{"formula": "monoclinic InAsSe2S2(10-1) surface", "sg": "C2, #5", "case": "from the bulk band edges", "xc": "ML-HSE06", "ionization energy [eV]": 6.63}
{"formula": "trigonal Ba2Pb(TeO3)3(20-21) surface", "sg": "P3, #143", "case": "from the bulk band edges", "xc": "ML-HSE06", "ionization energy [eV]": 5.54}